Estimated by a model fitted to DFT

crystal	system	theory	remark	+1/0 ionization level above the VBM [eV]
bulk 2H-WS2	sulfur vacancy paired with an extra, interstitial tungsten atom	ML-estimated HSE06	shallow levels aren't counted	0.74